Surrogate-model predictions

| Crystal | Symmetry | System | Method | Remark | Result |
|---|---|---|---|---|---|
| quartz-type GeO2 | - | 1NN complex of a single Ge vacancy with interstitial Co | ML-predicted HSE06 | shallow levels aren't counted | thermodynamic 0/-1 level above the valence band 3.56 eV |
| rhombohedral LaAlO3 | R-3c | Ca on Al's site next to interstitial vanadium (V, which isn't a vacancy) | ML-estimated HSE | shallow levels aren't counted | ε(0/-) − E_v 4.47 eV |
| orthorhombic Si2N2O | - | Sb-on-Si substitution with Be at a site normally held by Si as its nearest neighbour | ML-predicted HSE06 | shallow levels aren't counted | transition level for +1/0 relative to the VBM 0.42 eV |
| monoclinic ZrO2 | P21/c | substitutional Se on the O site in the first coordination shell of Ag substituting for Zr | ML-predicted HSE06 | shallow levels aren't counted | ε(+1/-1) above the valence band maximum 1.82 eV |
| 4H-SiC | - | first-neighbour pair formed by one K atom in an interstitial position and the H_i defect | ML-estimated HSE06 | shallow levels aren't counted | transition level above valence band (+2/0) 1.33 eV |
| monoclinic HfO2 | P21/c | 1NN complex of the O_i defect with Be occupying one Hf site | ML-HSE06 | shallow levels aren't counted | 0/-1 charge-state transition energy above the VBM 1.87 eV |
| zinc-blende GaAs | - | Se on As's site next to a vacancy of Ga | surrogate HSE06 | shallow levels aren't counted | transition level above valence band (-1/-2) 0.45 eV |
| alpha-Al2O3 | R-3c | Si on Al's site next to interstitial vanadium (V, which isn't a vacancy) | ML-estimated HSE06 | shallow levels aren't counted | (+4/+3) charge transition level above the VBM 1.9 eV |
| monoclinic Ga2O3 | - | single Li atom replacing Ga adjacent to Cu occupying one Ga site | ML-HSE06 | shallow levels aren't counted | thermodynamic -2/-3 level above the valence band 2.6 eV |
| hexagonal BN | - | nearest-neighbor pair of Y on the B site and C on the N site | surrogate HSE06 | shallow levels aren't counted | location of ε(+3/+2) above the valence band edge 0.04 eV |
| zircon (ZrSiO4) | - | single Be atom replacing Si and F at a site normally held by O on neighbouring sites | ML-estimated HSE06 | shallow levels aren't counted | ε(+1/0) above the valence band maximum 1.03 eV |
| wurtzite BeO | P63mc | complex of substitutional copper on the beryllium sublattice and phosphorus in place of one beryllium atom | surrogate HSE06 | shallow levels aren't counted | +3/+2 ionization level above the VBM 2 eV |
| wurtzite AlN | - | single As atom replacing N as a nearest neighbour of substitutional Ta on the Al site | ML-estimated HSE06 | shallow levels aren't counted | 0/-1 thermodynamic level (from VBM) 5.32 eV |
| antiferrodistortive SrTiO3 | - | Fe_Ti substitutional defect directly beside H at an interstitial site | surrogate HSE06 | shallow levels aren't counted | +2/+1 level relative to the VBM 0.73 eV |
| hafnon, HfSiO4 | - | nearest-neighbor pair of Na in place of one Si atom and La at a Hf site | ML-HSE06 | shallow levels aren't counted | transition level above valence band (+1/0) 0.7 eV |
| InGaZnO4 | P2/m | first-neighbour pair formed by P substituting for O and N occupying one O site, an ordered alloy | ML-HSE06 | shallow levels aren't counted | (+4/+2) level measured from the valence band maximum 1.5 eV |
| B3 AlAs | - | complex of substitutional beryllium on the aluminum sublattice and phosphorus on the aluminum site | surrogate HSE06 | shallow levels aren't counted | 0/-1 charge-state transition energy above the VBM 1.57 eV |
| alpha-quartz SiO2 | - | one Ag atom in place of a host Si atom immediately neighbouring the F_O substitutional defect | ML-HSE06 | shallow levels aren't counted | ε(0/-1) − E_V 2.12 eV |
| zinc-blende InP | - | H interstitial beside a Ge atom occupying an In site | ML-estimated HSE06 | shallow levels aren't counted | energy of the +2/0 transition above the valence band top 0.75 eV |
| diamond cubic Si | - | silver at a silicon site paired with boron on the silicon site | ML-predicted HSE06 | shallow levels aren't counted | 0/-1 ionization level above the VBM 0.54 eV |
| rock-salt MgO | - | Be_Mg-Hf_Mg complex | estimated HSE06 | shallow levels aren't counted | transition level above valence band (+2/+1) 5.16 eV |
| diamond-cubic Ge | Fd-3m | Ca on Ge's site next to interstitial Cr | estimated HSE06 | shallow levels aren't counted | 0/-1 level, VBM-referenced 0.72 eV |
| C | Fd-3m | Si on the C sublattice in the first coordination shell of substitutional B on the C site | ML-predicted HSE06 | shallow levels aren't counted | thermodynamic 0/-1 level above the valence band 1.66 eV |
| wurtzite GaN | P63mc | N replacing a Ga atom beside substitutional Mn on the Ga sublattice | ML-predicted HSE06 | shallow levels aren't counted | thermodynamic charge transition level (0/-1) from the valence band 2.32 eV |